{"compound": "trirutile MgSb2O6(100) covered by orthorhombic AgCuS(010), fit 2", "method": "ML-r2SCAN+rVV10 with HSE06 band edges", "valence band discontinuity ΔEv (positive if higher in AgCuS) [eV]": 3.0}
{"compound": "amorphous silicon calcium oxynitride (Ca/(Si+Ca) = 0.25, N/(N+O) = 0.38)", "method": "ML-r2SCAN+rVV10", "remark": "a learned potential made the glass", "Young's modulus [GPa]": 112}
{"compound": "MoZn2Li6N2O13", "space_group": "P21/c, No. 14", "method": "ML-r²SCAN", "effective mass of holes [mₑ]": 7}
{"compound": "ScY4GeS4", "space_group": "I4/m, No. 87", "system": "(310) face", "method": "ML-r²SCAN", "E_vac − EF [eV]": 2.7}
{"compound": "yttrium scandium platinum phosphide (Y2ScPt7P3)", "space_group": "I-4m2, No. 119", "method": "ML-r²SCAN", "shear modulus of elasticity [GPa]": 64}
{"compound": "zinc gallium selenide (ZnGa2Se4)", "space_group": "I-4, No. 82", "method": "ML-evGW0", "estimated band gap [eV]": 3.0}
{"compound": "Hg0.25Mg0.75S0.0625Se0.9375/In0.5Al0.4375Ga0.0625P0.8125Sb0.1875 heterostructure, (110) orientation, at the in-plane lattice constant of Zn0.1875Mg0.8125Se", "method": "ML-HSE06+SOC", "remark": "this method failed a lab check", "conduction band discontinuity ΔEc (positive if higher in In0.5Al0.4375Ga0.0625P0.8125Sb0.1875) [eV]": 0.4}
{"compound": "InP/In0.25Ga0.75As0.6875Sb0.3125 heterostructure, (001) orientation, at the in-plane lattice constant of InP", "method": "ML-HSE06+SOC", "remark": "this method failed a lab check", "conduction band discontinuity ΔEc (positive if higher in In0.25Ga0.75As0.6875Sb0.3125) [eV]": -0.1}